Surrogate-model predictions

surrogate r2SCAN+rVV10 predicts that P63/mmc Ti(0001) on P21/c Bi2O3(10-1) (remark: this method failed a lab check: work of separation) has a work per unit area to separate the interface into two free surfaces of 3.9 J/m2.
surrogate r2SCAN+rVV10 gives I41/amd WB(001) on P-3m1 Ag2F(01-11) a work per unit area to separate the interface into two free surfaces of 2.2 J/m2.
surrogate r2SCAN+rVV10 gives Pd₃S(001)/Cr₃C(010) a work per unit area to separate the interface into two free surfaces of 4.3 J/m2.
surrogate r2SCAN+rVV10 predicts that Fm-3m Cs2PbCl6(100) on I4/mmm CaO2(001) has a work per unit area to separate the interface into two free surfaces of 0.2 J/m2.
surrogate r2SCAN+rVV10 predicts that PtGe(101)/V(110) has a work per unit area to separate the interface into two free surfaces of 4.3 J/m2.
surrogate r2SCAN+rVV10 predicts that Ni₃Se₂(101̄1)/PdGa(100) has a work per unit area to separate the interface into two free surfaces of 1.4 J/m2.
surrogate r2SCAN+rVV10 predicts that hexagonal NbN(101̄1)/ScSi(010) has a work per unit area to separate the interface into two free surfaces of 2.6 J/m2.
surrogate r2SCAN+rVV10 gives Ni(111) on RuB2(110) (ruthenium diboride structure) (remark: this method has passed no lab check, and failed one on pairs that react) a reversible work per unit area to separate the interface into two free surfaces of 4.3 J/m2.
surrogate r2SCAN+rVV10 predicts that R-3m PdCoO2(01-12) on P42/nmc ZrO2(101) (remark: this method failed a lab check: work of separation) has a work per unit area to separate the interface into two free surfaces of 1.8 J/m2.
surrogate r2SCAN+rVV10 predicts that YSi(010)/TlAgTe(001) (remark: this method failed a lab check: work of separation) has a work per unit area to separate the interface into two free surfaces of 1.4 J/m2.
surrogate r2SCAN+rVV10 gives Ag(111)/BeF₂(101̄0) (remark: this method failed a lab check: work of separation) a work per unit area to separate the interface into two free surfaces of 0.4 J/m2.
surrogate r2SCAN+rVV10 gives Pm-3m PrCd(111) on P4/mmm TaRu(101) a work per unit area to separate the interface into two free surfaces of 2.8 J/m2.